Machine-learned estimates follow: all values approximate what the named method would give, and none is a calculation or measurement. Some random noise has been added.

Here the neutral-interstitial binding energy for a single Al interstitial trapped by a vacancy whose nearest neighbours include three P in diamond cubic Si (Fd-3m) is given by ML-estimated HSE as about 5.42 eV.
The ML-estimated HSE prediction for the binding energy of the complex (positive if bound) for neutral defects of the Re–W complex (Re_Si–W_Si) in zinc-blende SiGe (ordered mixed crystal) is 0.92 eV.
For the Ag-F pair (Ag_Si–F_Si) in zincblende SiGe (F4̄3m, an ordered alloy), we find the ML-estimated HSE pair binding energy for neutral defects (energy cost of separating the pair) to be 1.12 eV.
As for a pair made of interstitial W and a Nb-on-Ge substitution in zincblende SiGe (F-43m, No. 216, alloy in an ordered configuration), the E_bind for neutral defects (energy cost of separating the pair) with ML-estimated HSE comes out at 1.2 eV.
Within ML-estimated HSE, the capture energy (drop in energy on adding one neutral interstitial to the neutral cluster) for a single C interstitial bound to a vacancy with one Sb on neighbouring lattice sites in diamond-cubic germanium comes to 4.07 eV.
Turning to the defect in Ge made by adding the F interstitial to a vacancy whose nearest neighbours include two Be, the ML-estimated HSE capture energy (drop in energy on adding one neutral interstitial to the neutral cluster) amounts to 3.51 eV.
For Si on Ge's site next to vanadium on Ge's site in diamond-cubic Ge (Fd-3m), the ML-estimated HSE binding energy (positive if they attract) (between neutral defects) is about 0.1 eV.
Within the ML-estimated HSE approximation, the binding energy of the complex (isolated defects minus complex) for neutral pair from neutral constituents for interstitial Ti next to interstitial Zn in diamond cubic Si (Fd-3m) takes the value 1.4 eV.
If ML-estimated HSE is used for Ge-site P neighboring interstitial Ta in zinc-blende Si₀.₅Ge₀.₅ (ordered mixed crystal), the resulting association energy for neutral defects (> 0 is attractive) is 0.8 eV.
The short answer is that the ML-estimated HSE pair binding energy for neutral pair from neutral constituents (positive = bound) for the (Co_i–Au_i) defect complex in diamond cubic Si (Fd-3m) is about 1.1 eV.
